Surrogate-model predictions

Pm-3m NbO(100) on P3121 BiPO4(10-10)
functional: estimated r²SCAN+rVV10
remark: this method failed a lab check: work of separation
ideal work of separation: 2.1 J/m2

tetragonal Hf₃Si₂ (100) on top of cubic HfN (100)
functional: estimated r²SCAN+rVV10
ideal work of separation: 2.8 J/m2

cubic BaSnO₃ (100) on top of rhombohedral Ba₃V₂O₈ (0001)
functional: estimated r²SCAN+rVV10
ideal work of separation: 0.8 J/m2

Pm-3m TiRe(110) on Fm-3m PmPo(100)
functional: estimated r²SCAN+rVV10
ideal work of separation: 2.5 J/m2

cubic DyH₂ (110) on top of cubic CdTe (110)
functional: estimated r²SCAN+rVV10
remark: this method failed a lab check: work of separation
ideal work of separation: 1.1 J/m2

tetragonal InGaAs₂ (112) [zincblende (110)] on top of tetragonal CuInSe₂ (110)
functional: estimated r²SCAN+rVV10
ideal work of separation: 1.3 J/m2

orthorhombic CaSnO₃ (010) on top of trigonal CaZn₂As₂ (101̄1)
functional: estimated r²SCAN+rVV10
ideal work of separation: 1.4 J/m2

orthorhombic LaInO₃ (001) on top of tetragonal Cu₂ZnSiTe₄ (110)
functional: estimated r²SCAN+rVV10
ideal work of separation: 0.9 J/m2

W (111) (Pm3̄n) on top of cubic AcH₂ (111)
functional: estimated r²SCAN+rVV10
ideal work of separation: 3 J/m2

cubic NaF (100) on top of rhombohedral Ga₂O₃ (101̄1)
functional: estimated r²SCAN+rVV10
ideal work of separation: 0.6 J/m2

hexagonal Na₃P (0001) on top of monoclinic In₂Ge₂O₇ (010)
functional: estimated r²SCAN+rVV10
ideal work of separation: 2 J/m2

cubic TmIn₃ (100) on top of tetragonal MnPt (110)
functional: estimated r²SCAN+rVV10
ideal work of separation: 2.8 J/m2